Machine-learning estimates, not calculations

Calculations on La replacing a Hf atom next to Si on the O site in Hf0.5Zr0.5O2 in hafnia's polar orthorhombic form, with Hf and Zr in alternate (001) planes with ML-HSE06 yield a binding energy for E_F pinned at the conduction band's bottom of -0.35 eV. With estimated HSE06, we obtain for one H atom in an interstitial position as a nearest neighbour of the Na-on-Zn substitution in crystalline InGaZnO4, with Ga and Zn ordered in rows a reaction energy gain for Na_Zn(0) + H_i(+1) → Na_Zn–H_i(+1) of 0.46 eV. Calculations on substitutional Sn on the Zr sublattice beside Ga in place of one Zr atom in monoclinic ZrO2 (space group P21/c) with surrogate HSE06 yield a E_B (neutral) of 0.19 eV. Calculations on Cr atom at an interstitial site in charge state +1 in α-quartz SiO2 with surrogate HSE06 yield a diffusion barrier of 0.33 eV. With ML-estimated HSE06, we obtain for the nearest-neighbour configuration of the Be-on-Si substitution and the Cl interstitial in 4H-SiC (remark: shallow levels aren't counted) an energy of the +1/0 transition above the valence band top of 0.34 eV. With ML-predicted r2SCAN, we obtain for vacancy-assisted Br on O sites (with V_O) carrying total charge +1 in Al2O3 (corundum) a hopping barrier for long-range diffusion of 4.7 eV. With estimated HSE06, we obtain for diffusing W interstitials with charge +2 in InGaAs2 (space group P-4m2) (ordered zinc-blende) a migration barrier of 1.03 eV. With ML-HSE06, we obtain for a complex of substitutional O on the Ge sublattice and a vacant Ge site in zinc-blende SiGe (an ordered alloy) (remark: shallow levels aren't counted) a location of ε(+1/0) above the valence band edge of 0.2 eV.